Machine-learning estimates, not calculations

the ZrRu(111) (Pm-3m)/Mg(10-10) (P6_3/mmc) interface was studied in ML-r2SCAN+rVV10, where its work per unit area to separate the interface into two free surfaces equals 3.23 J m⁻². P-31m CdAs2O6(10-11) on F-43m CdTe(110) was studied in ML-r2SCAN+rVV10, where its work per unit area to separate the interface into two free surfaces equals 0.45 J m⁻². the Tc(0001) (P6_3/mmc)/Co2FeAl(100) (Fm-3m) interface was studied in ML-r2SCAN+rVV10, where its work per unit area to separate the interface into two free surfaces equals 4.62 J m⁻². Within ML-r2SCAN+rVV10, the Cu3Sn(001) (Pmmn)/AlN(0001)A (P6_3mc) interface (remark: this method failed a lab check: work of separation) is found to have a work per unit area to separate the interface into two free surfaces of 2.14 J m⁻². Within ML-r2SCAN+rVV10, the Mo2C(101) (Pbcn)/Mo3Si(111) (Pm-3n) interface is found to have a work per unit area to separate the interface into two free surfaces of 5.16 J m⁻². Within ML-r2SCAN+rVV10, I4/mmm In(110) on R-3m RbTbSe2(10-11) (remark: this method failed a lab check: work of separation) is found to have a work per unit area to separate the interface into two free surfaces of 0.4 J m⁻². the NdGa2(0001) (P6/mmm)/Zr2N2S(0001) (P6_3/mmc) interface was studied in ML-r2SCAN+rVV10 (remark: this method failed a lab check: work of separation), where its work per unit area to separate the interface into two free surfaces equals 2.08 J m⁻². Within ML-r2SCAN+rVV10, an Al3Sc(111)/CrB-structured YSi(010) stack (remark: this method has passed no lab check, and failed one on pairs that react) is found to have a reversible work per unit area to separate the interface into two free surfaces of 1.81 J m⁻².